Approximate values: calculated results with some random noise added.

With the approximate DFT-r2SCAN functional, the E_m (3D, upper bound) for potassium hopping between interstitial positions in O2 Zr1 (P2₁/c, monoclinic, q = +1) works out to about 2.32 eV.
For V_N-mediated O_N diffusion in Al1 N1 (P6₃mc, wurtzite, q = +2) (remark: The guest and the vacancy have formal charges of one sign, so they may repel, and be kept together only by the definition), we find the approximate DFT-r2SCAN E_m (3D, upper bound) to be about 5.07 eV.
At the approximate DFT-r2SCAN level, the upper limit of the migration energy within the (0 1 0) plane for chromium hopping between interstitial positions in Hf1 O2 (Pca2₁, polar orthorhombic, q = 0, unpaired electrons: 2) (remark: If the spin changes on the way, to 4 unpaired electrons, the barrier in r2SCAN could be as low as 1.75 eV; If the spin changes on the way, to 4 unpaired electrons, the barrier in HSE06 could be as low as 1.60 eV) is about 2.5 eV.
We report the approximate DFT-r2SCAN E_m (3D, upper bound) for Br migration by the interstitial mechanism in AlN (P63mc, wurtzite, charge -1) (remark: r2SCAN's barrier changed by +0.30 eV from the smaller supercell to the larger, so it may not be converged in the cell's size) as about 2.37 eV.
Here the E_m (3D, upper bound) for Ge migration by the interstitial mechanism in ZnO (P63mc, wurtzite, charge +2) (remark: In r2SCAN a form with the displaced host atom further from the guest, or the host further rearranged, lies up to 0.3 eV below the lowest compact form) is given by approximate DFT-r2SCAN as 1.11 eV.
Method: approximate DFT-r2SCAN; property: upper limit of the migration energy within the (0 0 1) plane; structure: V_As-mediated S_As diffusion in As2 Ga1 In1 (P-4m2, ordered zinc-blende, q = +2) (remark: The search reached its limit of time before it had tried every likely hop, so a lower path is likelier than usual; The guest and the vacancy have formal charges of one sign, so they may repel, and be kept together only by the definition); value: about 2.24 eV.
The E_m (3D, upper bound) obtained with approximate DFT-r2SCAN for tin hopping between interstitial positions in O2 Zr1 (P2₁/c, monoclinic, q = 0) is 2.3 eV.
In approximate DFT-r2SCAN, the E_m (3D, upper bound) associated with nitrogen hopping between interstitial positions in Ru (P6₃/mmc, hcp) is 0.52 eV.
